Properties predicted by machine learning for known or invented materials (not first-principles results)

ML-r2SCAN+U+rVV10 run on Sr6Sc2WBr2O11 (space group #1), T/K = 300 finished: median group velocity vg of the heat carriers = 2.6 km/s
ML-r2SCAN+U run on Cu4OF6 (space group #137), T/K = 300 finished: median group velocity vg of the heat carriers = 2.4 km/s
ML-r2SCAN+rVV10 run on Sr2CaTe3 (space group P-3m1), at 300 K finished: median group velocity vg of the heat carriers = 1.8 km/s
ML-r2SCAN run on Ba3MnS4 (space group P2/c), at 300 K finished: median group velocity vg of the heat carriers = 2.1 km/s
ML-r2SCAN run on Li5NCl2 (space group #71), T/K = 300 finished: median group velocity vg of the heat carriers = 3.3 km/s
ML-r2SCAN+U run on ZnNiTi(PO4)3 (space group Pnma), at 300 K finished: median group velocity vg of the heat carriers = 3.0 km/s
ML-r2SCAN+U run on Tl4FeAg3B2C6O24 (space group #148), T/K = 300 finished: median group velocity vg of the heat carriers = 1.7 km/s
ML-r2SCAN+rVV10 run on Rb3OI (space group #60), T/K = 300 finished: median group velocity vg of the heat carriers = 1.3 km/s
ML-r2SCAN run on Ba2CeO4 (space group Pbam), at 300 K finished: median group velocity vg of the heat carriers = 2.3 km/s
ML-r2SCAN+U run on Sr3VSiGe2O9 (space group #146), T/K = 300 finished: median group velocity vg of the heat carriers = 2.7 km/s
ML-r2SCAN run on Pb2SrF6 (space group #64), T/K = 300 finished: median group velocity vg of the heat carriers = 1.7 km/s
ML-r2SCAN run on Zn2PtO4 (space group Imma), at 300 K finished: median group velocity vg of the heat carriers = 2.8 km/s
ML-r2SCAN run on Cu7AgHg4Ge4S16 (space group P-1), at 300 K finished: median group velocity vg of the heat carriers = 1.7 km/s
ML-r2SCAN run on MgNbOsAl (space group F-43m), at 300 K finished: median group velocity vg of the heat carriers = 2.9 km/s
ML-r2SCAN run on YNdMg2O6 (space group #2), T/K = 300 finished: median group velocity vg of the heat carriers = 3.5 km/s
ML-r2SCAN run on TlCuPO4 (space group #8), T/K = 300 finished: median group velocity vg of the heat carriers = 1.5 km/s
ML-r2SCAN+rVV10 run on Na2HgSnTe3S (space group #9), T/K = 300 finished: median group velocity vg of the heat carriers = 1.21 km/s
ML-r2SCAN run on Sr2ZnCdS2O2 (space group #121), T/K = 300 finished: median group velocity vg of the heat carriers = 2.3 km/s
ML-r2SCAN run on Sr9La16Y8As6P12O18 (space group #147), T/K = 300 finished: median group velocity vg of the heat carriers = 2.3 km/s
ML-r2SCAN+U run on AlZn3Ga2N3O3 (space group #12), T/K = 300 finished: median group velocity vg of the heat carriers = 3.4 km/s
ML-r2SCAN run on SrMnAsF (space group P4/nmm), at 300 K finished: median group velocity vg of the heat carriers = 2.3 km/s
ML-r2SCAN run on Sr2MgCu2ZnO6 (space group #123), T/K = 300 finished: median group velocity vg of the heat carriers = 3.0 km/s
ML-r2SCAN run on SrGd2Se4 (space group Pnma), at 300 K finished: median group velocity vg of the heat carriers = 1.8 km/s
ML-r2SCAN run on Cu2MgTiSe4 (space group #121), T/K = 300 finished: median group velocity vg of the heat carriers = 1.9 km/s
ML-r2SCAN run on TlCdAsO4 (space group #15), T/K = 300 finished: median group velocity vg of the heat carriers = 1.5 km/s
ML-r2SCAN run on SrPbRuO5 (space group #15), T/K = 300 finished: median group velocity vg of the heat carriers = 2.1 km/s
ML-r2SCAN run on BiAgTe2O8 (space group I-4), at 300 K finished: median group velocity vg of the heat carriers = 1.7 km/s
ML-r2SCAN+rVV10 run on RbErCdTe3 (space group #63), T/K = 300 finished: median group velocity vg of the heat carriers = 1.3 km/s
ML-r2SCAN run on HgBe3O4 (space group R3m), at 300 K finished: median group velocity vg of the heat carriers = 3.6 km/s
ML-r2SCAN run on Sc2GeO4F2 (space group Pnma), at 300 K finished: median group velocity vg of the heat carriers = 3.7 km/s
ML-r2SCAN run on LiBiN2 (space group R-3m), at 300 K finished: median group velocity vg of the heat carriers = 2.9 km/s